Machine-learning estimates, not calculations

Heusler Co2MnSn(111)/trigonal SiO2(10-10) by estimated r2SCAN+rVV10 (remark: this method failed a lab check: work of separation) → work of separation 2.69 J/m²
tetragonal Sn(110)/orthorhombic RuGa2(001) by estimated r2SCAN+rVV10 (remark: this method failed a lab check: work of separation) → work of separation 2.1 J/m²
Pm-3m HoTl(111) on R-3c LaAlO3(0001) by estimated r2SCAN+rVV10 (remark: this method failed a lab check: work of separation) → work of separation 1.62 J/m²
Pm-3m Ti3AlC(110) on P63/mmc Ti3Al(0001) by estimated r2SCAN+rVV10 → work of separation 3.99 J/m²
Pb(001) on Ti-ended Ti2SC(0001) by estimated r2SCAN+rVV10 (remark: this method has passed no lab check, and failed one on pairs that react) → work of separation 2.48 J/m²
CuAu(101) on NbSi2(0001) by estimated r2SCAN+rVV10 (remark: this method has passed no lab check, and failed one on pairs that react) → work of separation 3.03 J/m²
fcc Pt(110)/cubic SrMg(111) by estimated r2SCAN+rVV10 → work of separation 4.22 J/m²
cubic PrB6(111)/hexagonal NbN(10-10) by estimated r2SCAN+rVV10 → work of separation 1.62 J/m²
fcc Pb(100)/orthorhombic CaAg(010) by estimated r2SCAN+rVV10 → work of separation 1.16 J/m²
Cmcm ZrSi(111) on P63/mmc Zr2InN(0001) by estimated r2SCAN+rVV10 → work of separation 3.31 J/m²
Pm-3m NbRh3(110) on Pm-3m ZrRh3(100) by estimated r2SCAN+rVV10 → work of separation 5.14 J/m²
trigonal BaSb2O6(11-20)/tetragonal ZnF2(101) by estimated r2SCAN+rVV10 → work of separation 1.15 J/m²
monoclinic Sr2Ru3O10(10-1)/tetragonal FePd(001) by estimated r2SCAN+rVV10 → work of separation 5.11 J/m²
cubic CsF(100)/cubic Mg3NF3(100) by estimated r2SCAN+rVV10 → work of separation 1.43 J/m²
tetragonal BaSe3(100)/trigonal BaMg2P2(0001) by estimated r2SCAN+rVV10 → work of separation 1.15 J/m²
Fddd TiSi2(001) on R-3m Pt2Te3(0001) by estimated r2SCAN+rVV10 → work of separation 0.98 J/m²
orthorhombic NiSi(001)/cubic V3Sb(110) by estimated r2SCAN+rVV10 → work of separation 4.71 J/m²
P6/mmm MgB2(10-10) on R-3m Sr2NBr(10-14) by estimated r2SCAN+rVV10 (remark: this method failed a lab check: work of separation) → work of separation 2.21 J/m²
tetragonal CdZnTe2(100) [zincblende (110)]/cubic GaSb(110) by estimated r2SCAN+rVV10 → work of separation 1.02 J/m²
cubic TmAu(100)/1T-PdTe2(0001) by estimated r2SCAN+rVV10 → work of separation 2.51 J/m²
bcc Ta(100)/tetragonal HfO2(001) by estimated r2SCAN+rVV10 (remark: this method failed a lab check: work of separation) → work of separation 2.38 J/m²
hexagonal AlB2(10-11)/zinc-blende ZnTe(111)B by estimated r2SCAN+rVV10 (remark: this method failed a lab check: work of separation) → work of separation 0.53 J/m²
Sn(100) on BaO-ended BaTiO3(001) by estimated r2SCAN+rVV10 (remark: this method failed a lab check: a work of adhesion's change between two substrates) → work of separation 0.51 J/m²
orthorhombic Ir2Si(001)/β′-TaRu(111) by estimated r2SCAN+rVV10 → work of separation 5.56 J/m²
tetragonal YSi2(101)/β′-TaRu(111) by estimated r2SCAN+rVV10 → work of separation 4.12 J/m²
cubic NaCl(110)/cubic Na2S(111) by estimated r2SCAN+rVV10 → work of separation 0.32 J/m²
orthorhombic Nb2B3(010)/trigonal Li2ZrF6(10-11) by estimated r2SCAN+rVV10 (remark: this method failed a lab check: work of separation) → work of separation 0.45 J/m²
TiN(001) on SrMoO3(110) (cubic perovskite structure) by estimated r2SCAN+rVV10 (remark: this method has passed no lab check, and failed one on pairs that react) → work of separation 1.3 J/m²
RuAl(110) on rutile-type SiO2(110) by estimated r2SCAN+rVV10 (remark: this method failed a lab check: a work of adhesion's change between two substrates) → work of separation 0.99 J/m²
Pd(001) on Ti-ended Ti5Si3(0001) by estimated r2SCAN+rVV10 (remark: this method has passed no lab check, and failed one on pairs that react) → work of separation 4.89 J/m²
Pmn21 AgCu2PS4(010) on R-3m Sb2Te3(0001) by estimated r2SCAN+rVV10 → work of separation 0.32 J/m²
trigonal Sc2C(10-10)/rhombohedral CuAlO2(11-20) by estimated r2SCAN+rVV10 (remark: this method failed a lab check: work of separation) → work of separation 1.7 J/m²